Formula & Space group & Case & Theory & Remark & Result \\
\hline
Au$_2$Sb$_3$ & P4/mmm & - & ML-DFT (r2SCAN) & - & universal anisotropy 3.9 \\
Zr$_4$TaC$_5$ & I4/mmm & - & ML-DFT (r2SCAN) & - & maximum ρλ over the transport axes 19.9 ×10⁻¹⁶ Ω m² \\
CaV$_{12}$ & I4/mmm & - & ML-DFT (r2SCAN) & - & minimum plasma energy ħω_p 1.57 eV \\
FrCd$_2$At$_6$ & Cm & - & ML-r2SCAN+rVV10 & - & splitting of the top two valence bands 0.097 eV \\
BaGa$_7$N$_8$ & Fm$\bar{3}$m & - & ML-DFT (r2SCAN) & - & elastic modulus 233 GPa \\
Sr$_2$Ag$_6$P$_5$ & I4/mmm & - & ML-DFT (r2SCAN) & - & ε″ (interband, 1.25 eV) 7.9 \\
YTeGe & Cmcm & - & ML-r2SCAN+rVV10 & - & ε″ (interband, 1.5 eV) 9.2 \\
Sr3MnO4 & Pn-3m & - & ML-DFT (r2SCAN) & - & E$_{bind}$ of the hole polaron 295 meV \\
Ca$_3$Hf$_2$Ge$_2$Te$_3$O$_{20}$ & C2/c & - & ML-hybrid DFT (HSE06) & - & predicted min. direct gap 4.73 eV \\
BaSb$_2$F$_{10}$ & I4$_1$/a & - & ML-r2SCAN+rVV10 & - & largest gap in the vibrational density of states (VDOS) 96 cm⁻¹ \\
La$_2$MoO$_6$ & Aea2 & Va$_{\mathrm{O}}$ (q = 0), under oxygen-rich conditions & ML-DFT (r2SCAN) & - & unrelaxed formation energy E$_f$ 5.5 eV \\
SrY6Fe2Se2O13 & R3m & at 300 K & ML-DFT (r2SCAN) & - & median mean free path of heat-carrying phonons 19.4 nm \\
RbLa$_2$AgO$_4$ & C2/c & - & ML-hybrid DFT (HSE06) & - & predicted band gap in the presence of spin-orbit coupling 4.04 eV \\
Al$_7$Cu$_8$Si$_8$Pt$_{42}$ & P$\bar{6}$m2 & - & ML-DFT (r2SCAN) & - & minimum plasma energy ħω_p 2.26 eV \\
SrCa$_2$Ge$_3$Te$_6$ & C2/m & - & ML-r2SCAN+rVV10 shifted to the HSE06 gap & - & theoretical maximum power conversion efficiency of a 0.5 μm thick solar cell from direct absorption 21.1 % \\
CuSb$_6$As$_2$Pd$_3$ & Pnnm & - & ML-r2SCAN+rVV10 & - & visible light transmission (VLT) through a 10 nm film 15.6 % \\
LiVO$_2$(TeO$_3$) & P2$_1$2$_1$2$_1$ & - & ML-DFT (r2SCAN) & - & vibrational free energy at 298 K 43 meV atom⁻¹ \\
calcium monosulfide (CaS) & P$\bar{6}$2m & Ca$_{\mathrm{S}}$ & ML-hybrid DFT (HSE06) & further charges may be stable & (0/-) thermodynamic transition level below the conduction band edge 0.19 eV \\
CaSr$_3$N$_2$H$_2$ & Cm & - & ML-r2SCAN+SOC & - & r2SCAN E$_g$ w/ SOC 2.10 eV \\
SrCo$_2$MoO$_9$ & P2$_1$ & - & ML-DFT (r2SCAN) & - & highest polar LO phonon frequency 968 cm⁻¹ \\
PFeF6 & R-3 & - & ML-r2SCAN+U & - & phonon zero-point energy E$_{ZP}$ 65.6 meV atom⁻¹ \\
Pnma PtSi(011) on Pm-3m YAg(100) & - & - & ML-r2SCAN+rVV10 & - & contact potential difference 1.76 eV \\
Fr$_2$CdP$_2$O$_7$ & P2$_1$/c & - & ML-DFT (r2SCAN) & - & upper limit of the phonon spectrum 1188 cm⁻¹ \\
Zr$_3$Pd$_4$As$_4$ & Pmmm & - & ML-DFT (r2SCAN) & - & stiffness matrix element C$_{44}$ 50.2 GPa \\